Predictions of a model fitted to DFT for possibly hypothetical materials:

We ran ML-r²SCAN on the (101) surface of FeZr6Zn [P4/mmm] and found that its tensile surface stress averaged over directions is 1.6 N/m.
When the (100) surface of Ba8AgBi5 [I-4] is calculated with ML-r²SCAN+rVV10, the tensile surface stress averaged over directions is 0.2 N/m.
We ran ML-r²SCAN+rVV10 on the CsTbInSbSe$_{5}$(010) surface [C222, no. 21] and found that its tensile surface stress averaged over directions is 0.0 N/m.
We ran ML-r²SCAN on the (10-11) surface of Ti2AlS [P63/mmc] and found that its tensile surface stress averaged over directions is 0.8 N/m.
We ran ML-r²SCAN+U on the Cs$_{2}$CrF$_{5}$(101) surface [Pnma, no. 62] and found that its tensile surface stress averaged over directions is 0.1 N/m.
We ran ML-r²SCAN on the (10-14) surface of CaCdO2 [R-3m] and found that its tensile surface stress averaged over directions is 2.2 N/m.
When the Zr$_{2}$OsIn(100) surface [P4/mmm, no. 123] is calculated with ML-r²SCAN, the tensile surface stress averaged over directions is 1.6 N/m.
When the BaZn$_{2}$P$_{2}$(20-21) surface [P6$_{3}$/mmc, no. 194] is calculated with ML-r²SCAN+rVV10, the tensile surface stress averaged over directions is 0.3 N/m.
We ran ML-r²SCAN on the (10-1) surface of C13H14O5 [P21] and found that its tensile surface stress averaged over directions is 0.1 N/m.
When the (010) surface of SrPd2Sb2 [P21/m] is calculated with ML-r²SCAN+rVV10, the tensile surface stress averaged over directions is 1.2 N/m.
We ran ML-r²SCAN on the (221) surface of Y3GaSi [Cmmm] and found that its tensile surface stress averaged over directions is 0.9 N/m.
We ran ML-r²SCAN+rVV10 on the Au$_{2}$GeTe$_{2}$(010) surface [P2$_{1}$/c, no. 14] and found that its tensile surface stress averaged over directions is 0.1 N/m.
When the Sb$_{4}$BrCl$_{6}$F$_{5}$(230) surface [Pc, no. 7] is calculated with ML-r²SCAN, the tensile surface stress averaged over directions is 0.0 N/m.
When the CsErZnSe$_{3}$(010) surface [Cmcm, no. 63] is calculated with ML-r²SCAN+rVV10, the tensile surface stress averaged over directions is -0.1 N/m.
We ran ML-r²SCAN+rVV10 on the CsSmSe$_{2}$(0001) surface [R-3m, no. 166] and found that its tensile surface stress averaged over directions is 0.1 N/m.
When the PdAuBi$_{2}$(0001) surface [P-3m1, no. 164] is calculated with ML-r²SCAN, the tensile surface stress averaged over directions is 1.0 N/m.
We ran ML-r²SCAN on the YNb$_{6}$Sn$_{6}$(10-11) surface [P6/mmm, no. 191] and found that its tensile surface stress averaged over directions is 1.9 N/m.
We ran ML-r²SCAN on the CaNH(11-20) surface [P6/m, no. 175] and found that its tensile surface stress averaged over directions is 0.3 N/m.
We ran ML-r²SCAN on the (131) surface of Ag2ZnF4 [Cmmm] and found that its tensile surface stress averaged over directions is 0.5 N/m.
We ran ML-r²SCAN on the VNi$_{14}$Ge(101) surface [P4/mmm, no. 123] and found that its tensile surface stress averaged over directions is 2.1 N/m.
When the Sr$_{2}$Ti$_{6}$O$_{13}$(20-1) surface [C2/m, no. 12] is calculated with ML-r²SCAN+U, the tensile surface stress averaged over directions is 0.7 N/m.
When the LiNb$_{3}$O$_{8}$(101) surface [P2$_{1}$/c, no. 14] is calculated with ML-r²SCAN, the tensile surface stress averaged over directions is -0.9 N/m.
We ran ML-r²SCAN+rVV10 on the CdGeSe(001) surface [C2/m, no. 12] and found that its tensile surface stress averaged over directions is 0.2 N/m.
When the (100) surface of Mg3Ni [Pnma] is calculated with ML-r²SCAN, the tensile surface stress averaged over directions is 0.8 N/m.